A fitted model's guesses (not simulated directly):

I41/amd LuVO4(100) on P42/mnm MgSb2O6(100), fit 2 | ML-r²SCAN+rVV10 (remark: this method failed a lab check) | interfacial work of separation 1.76 J m⁻²
Ca3Al4 (space group Immm) | ML-PBEsol with spin–orbit coupling | bulk resistivity at room temperature 37.4 micro-ohm cm
In3AsS6 (space group P2_1/m, #11), (10-1) facet | ML-r²SCAN+rVV10 | E_vac − E_VBM 6.03 eV
In2SnS5 (space group P1, #1) | ML-r²SCAN+rVV10 | effective hole mass 1.74 m₀
SmAsSe (space group P4/nmm, #129), Sm–As antisite pair, charge: 0 | ML-r²SCAN | energy cost of swapping two nearby atoms 3.93 eV
La2MgZnTe5 (space group Cmc2_1, #36), interstitial platinum atom (Pt_{i}), growth conditions giving the lowest defect formation energy | ML-r²SCAN+rVV10 with HSE06 band edges (remark: further charges may be stable) | defect formation energy E^f for a mid-gap Fermi level 1.57 eV
PdIn2Se4 (space group P2_1/c, #14) | ML-r²SCAN+rVV10 | effective hole mass 1.19 m₀
Mo4Fe2In5 (space group P2/m, #10) | ML-r²SCAN | plasma energy ħω_p 2.34 eV
Ta4CoGe (space group P4/mcc), neutral Ta vacancy, Ta-rich | ML-r²SCAN | defect formation enthalpy ΔHf 3.01 eV
amorphous P0.8Y0.2O2.3 on SiGe3 | ML-r²SCAN with hybrid band edges (remark: a learned potential made the glass; this method failed a lab check) | CBM of P0.8Y0.2O2.3 relative to SiGe3 4.32 eV
Ga(010)/CaF2(110) (fluorite structure) stack | ML-r²SCAN+rVV10 (remark: this method failed a lab check) | interfacial work of separation 0.37 J m⁻²
melt-quenched amorphous Al0.71Hf0.29O1.18N0.31 | ML-r²SCAN+rVV10 (remark: a learned potential made the glass) | elastic modulus 167 GPa
V6Co12Ga5Ge (space group Cmmm), (010) surface | ML-r²SCAN | surface energy σ 2.24 J m⁻²
BaAl3Ge2 (space group C2/m), (201) surface | ML-r²SCAN | surface energy σ 0.67 J m⁻²
Cs8Ga7TcO16(OH)4 (space group P1) | ML-r²SCAN+rVV10 | estimated band-gap energy 1.36 eV
HgZrO3 (space group R3c, #161) | ML-r²SCAN | formation energy per atom -2.30 eV/atom
CH8CuN2O5V2 (space group C2/c, #15) | ML-r²SCAN+rVV10 | effective hole mass 11.0 m₀
amorphous SiO2/HfO2 interface modified by an oxide layer of 75 at.% Ca and 25 at.% Ac on a cation basis | ML-r²SCAN (remark: a learned potential made the glass; this method failed a lab check; the HfO2 is largely crystalline) | change in threshold voltage -0.830 V
Sc7CoO12 (space group P-1), interstitial O, in the growth that favours it most | ML-r²SCAN with HSE06 band edges (remark: further charges may be stable) | defect formation energy E^f for a mid-gap Fermi level 1.90 eV
melt-quenched amorphous Ag20As14Te17S49 (at.%) | ML-r²SCAN+rVV10 (remark: a learned potential made the glass) | density 4.74 g/cm3
KLaGeS4 (space group P2_1, #4), (001) facet, from the bulk band edges | ML-HSE | E_vac − E_VBM 4.94 eV
GaP/Hg0.6875Zn0.3125S0.375Te0.625 grown on InP(001) | ML-HSE06 with spin–orbit coupling (remark: this method failed a lab check) | CBM of Hg0.6875Zn0.3125S0.375Te0.625 relative to GaP -0.56 eV
strontium pyroniobate (Sr2Nb2O7) (space group Cmcm, #63), Sr–Nb antisite pair, charge: 0 | ML-r²SCAN | energy cost of swapping two nearby atoms 3.66 eV
antimonene monolayer supported on Au(110) | ML-r²SCAN+rVV10 | work of adhesion W_adh for rigid separation 1.13 J m⁻²
K2SrCeSe4 (space group P2/m) | ML-r²SCAN+rVV10 | electron effective mass 31 m₀
Sr4Ti6Cr2Mo3Pt9 (space group P-4, #81), (110) facet | ML-r²SCAN | surface energy σ 1.49 J m⁻²
β-Al0.75In0.25GaO3/β-Al0.5In0.5GaO3 grown on β-Al1.25Ga0.75O3(001) | an ML model of a dielectric-dependent hybrid with spin–orbit coupling (remark: this method failed a lab check) | VBM of β-Al0.75In0.25GaO3 relative to β-Al0.5In0.5GaO3 -0.30 eV
ZnGa2SiAs4 (space group I-42m), Li on Zn's site | ML-HSE (remark: further charges may be stable) | charge-state transition level (0/-) referenced to the VBM 0.02 eV
silver nitrate (AgNO3) (space group R3c, #161), silver-site strontium (Sr_{Ag}) | ML-r²SCAN with HSE06 band edges (remark: further charges may be stable) | charge-state transition level (+/0) referenced to the VBM 2.97 eV
Gd2Pd3Ni9 (space group Cmcm, #63), (110) facet | ML-r²SCAN | vacuum work function 3.99 eV
Sr(SCN)H (space group Pnma, #62) | ML-r²SCAN+rVV10 (remark: without LO-TO splitting) | maximum zone-center phonon frequency (no LO-TO splitting) 3458 cm⁻¹
melt-quenched amorphous Si0.66Ta0.21Y0.13O1.53N0.34 | ML-r²SCAN (remark: a learned potential made the glass) | estimated gap with tail states 3.01 eV